Estimated by a model fitted to DFT

cubic Mo3Ge(110) on top of rhombohedral perovskite CsGeI3(11-20)
functional: surrogate r2SCAN+rVV10
remark: this method failed a lab check: work of separation
work of separation W_sep: 2.04 J m⁻²

fcc Cu(100) on top of B2 TmTl(111)
functional: surrogate r2SCAN+rVV10
work of separation W_sep: 2.4 J m⁻²

A15 W(100) on top of β-TeO3(01-12)
functional: surrogate r2SCAN+rVV10
remark: this method failed a lab check: work of separation
work of separation W_sep: 7.13 J m⁻²

body-centered cubic Na(100) on top of orthorhombic SrHfO3(101)
functional: surrogate r2SCAN+rVV10
remark: this method failed a lab check: work of separation
work of separation W_sep: 0.94 J m⁻²

body-centered cubic Mo(100) on top of rhombohedral Ti2O3(11-20)
functional: surrogate r2SCAN+rVV10
work of separation W_sep: 2.93 J m⁻²

cubic ScN(100) on top of A-Nd2O3(0001)
functional: surrogate r2SCAN+rVV10
work of separation W_sep: 1.33 J m⁻²

B2 YbIn(110) on top of tetragonal BiOBr(001)
functional: surrogate r2SCAN+rVV10
remark: this method failed a lab check: work of separation
work of separation W_sep: 0.69 J m⁻²

rhombohedral CaCO3(10-14) on top of α-GaF3(0001)
functional: surrogate r2SCAN+rVV10
work of separation W_sep: 0.62 J m⁻²